# A fitted model's guesses for known or invented materials

With ML-r²SCAN+rVV10, we obtain for PuMgS3 (space group R-3) a density of 5.37 g/cm^3.
Calculations on Ti2Se2Mn (space group I4/mmm) with ML-r²SCAN yield a compressional wave velocity of 4.51 km/s.